Machine-learning estimates, not calculations

ML-predicted r2SCAN+rVV10 predicts that the cubic Co2MnGa(111)/fcc Au(100) interface has an interface separation energy of 3.3 J/m2.
ML-predicted r2SCAN+rVV10 gives P4/mmm CoPt(001) on C2/c Ta2O5(100) (remark: this method failed a lab check: work of separation) an interface separation energy of 1.55 J/m2.
ML-predicted r2SCAN+rVV10 gives the tetragonal TaO2(110)/hexagonal LaSeF(0001) interface (remark: this method failed a lab check: work of separation) an interface separation energy of 1.55 J/m2.
ML-predicted r2SCAN+rVV10 gives Ag(001)/Sr-terminated SrZrO3(010) (remark: this method failed a lab check: a work of adhesion's change between two substrates) a work of interfacial separation per unit area of 0.8 J/m2.
ML-predicted r2SCAN+rVV10 gives the tetragonal Pt3Ge(211)/L10 NbIr(101) interface an interface separation energy of 4.32 J/m2.
ML-predicted r2SCAN+rVV10 predicts that the orthorhombic FeAl6(111)/hexagonal Pd2Ge(10-10) interface has an interface separation energy of 3.11 J/m2.
ML-predicted r2SCAN+rVV10 predicts that the cubic Fe(110)/rhombohedral RbHoSe2(10-14) interface (remark: this method failed a lab check: work of separation) has an interface separation energy of 1.3 J/m2.
ML-predicted r2SCAN+rVV10 gives the hcp Lu(0001)/rhombohedral Ba2PCl(10-14) interface (remark: this method failed a lab check: work of separation) an interface separation energy of 1.12 J/m2.